Estimates from a network trained on simulations (not calculations)

With ML-r²SCAN+rVV10, against HSE06's band edges, we obtain for Co at an interstitial site in Sn$_{4}$TeSe$_{3}$ (P2$_{1}$3) a defect's deepest level, from the nearer band edge of 0.405 eV.
With ML-r²SCAN+rVV10, against HSE06's band edges, we obtain for S-site Sn in KYS$_{2}$ (R$\bar{3}$m) a defect's deepest level, from the nearer band edge of 1.53 eV.
With ML-r²SCAN, against HSE06's band edges, we obtain for interstitial Cu in ZnBe3Te4 (P-4m2) a defect's deepest level, from the nearer band edge of 0.54 eV.
Calculations on interstitial O in MgCdGe2As4 (I-4) with ML-r²SCAN+rVV10, against HSE06's band edges yield a defect's deepest level, from the nearer band edge of 0.282 eV.
With ML-r²SCAN, against HSE06's band edges, we obtain for a Ca monovacancy in CaSnGeO$_{5}$ (C2/c) a defect's deepest level, from the nearer band edge of 1.70 eV.
With ML-r²SCAN+rVV10, against HSE06's band edges, we obtain for Sn-site Rh in MgSnAsP (I2$_{1}$2$_{1}$2$_{1}$) a defect's deepest level, from the nearer band edge of 0.73 eV.
Calculations on Al-site Ni in aluminium niobate (AlNbO$_{4}$) (C2/m) with ML-r²SCAN, against HSE06's band edges yield a defect's deepest level, from the nearer band edge of 2.05 eV.
Calculations on F at an interstitial site in barium aluminum niobate (Ba$_{2}$AlNbO$_{6}$) (R$\bar{3}$m) with ML-r²SCAN, against HSE06's band edges yield a defect's deepest level, from the nearer band edge of 1.85 eV.
With ML-r²SCAN, against HSE06's band edges, we obtain for H at an interstitial site in Sm$_{3}$Cu$_{3}$Sb$_{4}$ (I$\bar{4}$3d) (remark: 4f levels left out) a defect's deepest level, from the nearer band edge of 0.146 eV.
With ML-r²SCAN, against HSE06's band edges, we obtain for Ga on Hf's site in HfW2O8 (P213) a defect's deepest level, from the nearer band edge of 1.58 eV.
With ML-r²SCAN, against HSE06's band edges, we obtain for interstitial F in La3ErO6 (R-3) (remark: 4f levels left out) a defect's deepest level, from the nearer band edge of 1.18 eV.
Calculations on Te-site Se in tellurium dioxide (TeO$_{2}$) (Pca2$_{1}$) with ML-r²SCAN, against HSE06's band edges yield a defect's deepest level, from the nearer band edge of 1.13 eV.
With ML-r²SCAN+rVV10, against HSE06's band edges, we obtain for a P antisite on the Se site in P$_{2}$Se$_{15}$ (C2/c) a defect's deepest level, from the nearer band edge of 0.79 eV.
Calculations on a Ge antisite on the Mg site in alpha-magnesium orthogermanate with ML-r²SCAN, against HSE06's band edges yield a defect's deepest level, from the nearer band edge of 2.11 eV.
With ML-r²SCAN, against HSE06's band edges, we obtain for interstitial Na in Sc2Mo3O12 (R-3c) a defect's deepest level, from the nearer band edge of 0.96 eV.
Calculations on Ti-site Ga in Ruddlesden-Popper Ca$_{3}$Ti$_{2}$O$_{7}$ with ML-r²SCAN, against HSE06's band edges yield a defect's deepest level, from the nearer band edge of 0.87 eV.
Calculations on Ni at an interstitial site in MgZn$_{2}$Te$_{3}$ (Cc) with ML-r²SCAN+rVV10, against HSE06's band edges yield a defect's deepest level, from the nearer band edge of 0.87 eV.
Calculations on Ca on Tm's site in BaTm2O4 (Cmcm) with ML-r²SCAN, against HSE06's band edges (remark: 4f levels left out) yield a defect's deepest level, from the nearer band edge of 0.95 eV.
Calculations on Se-site P in Rb$_{6}$HgSe$_{4}$ (P6$_{3}$mc) with ML-r²SCAN+rVV10, against HSE06's band edges yield a defect's deepest level, from the nearer band edge of 0.88 eV.
Calculations on P-site Zn in Ca$_{2}$P$_{2}$Se$_{6}$ (P2$_{1}$/c) with ML-r²SCAN, against HSE06's band edges yield a defect's deepest level, from the nearer band edge of 0.82 eV.
Calculations on Zn at an interstitial site in CaGdCuS$_{3}$ (Cmcm) with ML-r²SCAN+rVV10, against HSE06's band edges yield a defect's deepest level, from the nearer band edge of 0.70 eV.
Calculations on P-site Sb in InAlP$_{2}$ (P$\bar{4}$m2) with ML-r²SCAN, against HSE06's band edges yield a defect's deepest level, from the nearer band edge of 0.426 eV.
With ML-r²SCAN, against HSE06's band edges, we obtain for Si-site As in Be$_{2}$AlGeSiN$_{5}$ (Cc) a defect's deepest level, from the nearer band edge of 1.46 eV.
With ML-r²SCAN+rVV10, against HSE06's band edges, we obtain for Zn-site Li in Hg$_{2}$Zn$_{2}$PSe$_{2}$Br (P1) a defect's deepest level, from the nearer band edge of 0.379 eV.
With ML-r²SCAN+rVV10, against HSE06's band edges, we obtain for In-site vanadium in CdInPSe (R3m) a defect's deepest level, from the nearer band edge of 0.341 eV.
With ML-r²SCAN, against HSE06's band edges, we obtain for Cd-site Ba in CdN$_{2}$ (P4$_{3}$2$_{1}$2) a defect's deepest level, from the nearer band edge of 0.469 eV.
Calculations on H at an interstitial site in CuCd$_{2}$Be$_{2}$GaTe$_{6}$ (C2) with ML-r²SCAN+rVV10, against HSE06's band edges yield a defect's deepest level, from the nearer band edge of 0.68 eV.
Calculations on Cu at an interstitial site in Sr$_{2}$HfZrO$_{6}$ (P2$_{1}$/c) with ML-r²SCAN, against HSE06's band edges yield a defect's deepest level, from the nearer band edge of 2.08 eV.
Calculations on interstitial Kr in Na2ZrO3 (Fddd) with ML-r²SCAN, against HSE06's band edges yield a defect's deepest level, from the nearer band edge of 1.97 eV.
With ML-r²SCAN+rVV10, against HSE06's band edges, we obtain for N-site C in Sr$_{3}$GeN$_{3}$ (R$\bar{3}$) a defect's deepest level, from the nearer band edge of 0.375 eV.
With ML-r²SCAN, against HSE06's band edges, we obtain for Ga-site Ba in InGaN$_{2}$ (Pmc2$_{1}$) a defect's deepest level, from the nearer band edge of 0.51 eV.
Calculations on As at an interstitial site in calcium titanium oxide (CaTiO$_{3}$) (Pnma) with ML-r²SCAN, against HSE06's band edges yield a defect's deepest level, from the nearer band edge of 1.28 eV.